# Properties predicted by machine learning for possibly hypothetical materials (not calculations)

ML-HSE06 + spin-orbit coupling run on Ga0.25Al0.75P–Al0.25In0.75P heterointerface on AlP(001) (remark: this method failed a lab check) finished: CBO (In0.75Al0.25P − Al0.75Ga0.25P) = 0.12 eV
ML-r2SCAN with HSE06 band edges run on Bi2PdZrO6 (space group C2), Bi on Pd's site, in the growth that favours it most (remark: further charges may be stable) finished: formation energy (EF = Eg/2) = 1.00 eV
ML-r2SCAN with hybrid band edges run on amorphous Zn0.6Sc0.4O1.2 on 4H-SiC (remark: a learned potential made the glass; this method failed a lab check) finished: conduction band discontinuity (Zn0.6Sc0.4O1.2 relative to 4H-SiC) = -0.79 eV
ML-r²SCAN run on vanadium cobalt phosphide VCoP (space group Pnma) finished: free-carrier plasma frequency = 0.73 eV
ML-r2SCAN+rVV10 run on InP(110) [F-43m] on top of Fe(110) [Im-3m] (remark: this method failed a lab check) finished: work of separation per unit area = 2.76 J m⁻²
ML-r²SCAN run on Hf2Zr13Ti3Si2C15 (space group I4/mmm) finished: electron-phonon resistivity at 300 K = 31.9 uOhm cm
ML-r²SCAN run on MoMnB3 (space group Cmcm) finished: compression modulus = 267 GPa
ML-r²SCAN run on a-Y–Si–La–O–N (16.6 at.% Y, 12.6 at.% Si, 11.4 at.% La, 44 at.% O and 15.5 at.% N) (remark: a learned potential made the glass) finished: ε(0) = 18.2
ML-r²SCAN run on Cr3Cd2Co3Pt4 (space group Aem2) finished: free-carrier plasma frequency = 2.84 eV
ML-r2SCAN with HSE06 band edges run on AuGa deposited on Si(111) (remark: this method failed a lab check) finished: Ec − EF at the interface = 0.74 eV
ML-r2SCAN+rVV10 run on Ga6AlAs4Te4 (space group F-43m) finished: compression modulus = 55 GPa
ML-r²SCAN run on manganese titanium oxide MnTiO2 (space group P2/c), (001) surface plane finished: DFT-r2SCAN adsorption energy of atomic chlorine = -2.02 eV
ML-r2SCAN on a learned potential's paths run on thallium sulfide Tl3S4 (space group Fd-3m), vacancy-mediated S self-diffusion, path: the easiest finished: activation energy for migration = 0.68 eV
ML-r²SCAN run on Ti2AlC deposited on AlAs(110) finished: interfacial energy γ = 0.46 J m⁻²
ML-r²SCAN run on MgZr2V2S8 (space group Imm2) (remark: without LO-TO splitting) finished: highest Γ-point phonon frequency = 397 1/cm
ML-r2SCAN+rVV10 run on barium strontium beryllium oxide Ba2Sr2BeO5 (space group P212121) finished: effective mass of electrons = 1.01 m_e
ML-HSE run on Ca3Ru2O9 (space group P-1), (001) surface, from the bulk band edges finished: E_vac − E_VBM = 6.35 eV
ML-r²SCAN run on intermetallic La3NiPd (space group P21/m) finished: shear modulus = 11.2 GPa
ML-HSE06 + spin-orbit coupling run on AlSb–Mg0.375Cd0.625Se heterointerface on Zn0.125Cd0.875Se(001) (remark: this method failed a lab check) finished: VBO (AlSb − Cd0.625Mg0.375Se) = 1.58 eV
ML-r²SCAN run on intermetallic CrNbMn2 (space group P4/mmm) finished: predicted band-gap energy = 0.00 eV
an ML model of the study of adsorption in HSE06+D4 (starting from r2SCAN's structures) run on RbAuUTeSe2 (space group Cmcm), (010) surface finished: energy of adsorption of hydrogen from D4-corrected HSE06 = 0.74 eV
ML-r2SCAN with HSE06 band edges run on Be4B deposited on GaSb(110) (remark: this method failed a lab check) finished: Ec − EF at the interface = 0.15 eV
ML-r²SCAN run on Bi3Ir on a-HfO2, interfacial oxygen 2 nm⁻² (remark: a learned potential made the glass; this method failed a lab check) finished: effective workfunction Φ_eff = 4.70 eV
ML-DD-r2SCANH with spin-orbit coupling run on magnesium calcium zinc telluride Mg2CaZn2Te5 (space group C2) finished: predicted band-gap energy = 3.03 eV
ML-r²SCAN run on intermetallic CaAuIn5(101) slab (space group P4/mmm) finished: WF = 3.62 eV
ML-r2SCAN+rVV10 run on a-In–Sn–Si–O (17.4 at.% In, 9.8 at.% Sn, 9.1 at.% Si and 63.8 at.% O) (remark: a learned potential made the glass) finished: modulus of elasticity = 100 GPa
ML-r²SCAN run on PbCaCd4O4(BO3)2(001) slab (space group Pnma) finished: surface energy σ = 0.88 J m⁻²
ML-r²SCAN run on ScRu deposited on diamond(100) finished: interfacial energy γ = 2.96 J m⁻²
ML-r2SCAN+rVV10 run on Ba3SnO(110) [Pm-3m] on top of Ru5Si3(010) [Pbam] (remark: this method failed a lab check) finished: work of separation per unit area = 1.60 J m⁻²
ML-r²SCAN run on intermetallic GdCr4Al8 (space group R-3c) finished: formation energy per atom = -0.25 eV atom⁻¹
ML-r2SCAN+rVV10 with HSE06 band edges run on barium mercury selenide BaHgSe2 (space group Pmc21), substitutional Ho impurity at the Hg site (Ho_Hg) (remark: further charges may be stable; 4f levels left out) finished: trap level Et − Ev (0/+) = 1.46 eV
ML-GGA-PBEsol run on La5Ga3CoTe4Au(21-30) slab (space group P6/mmm) finished: WF = 3.41 eV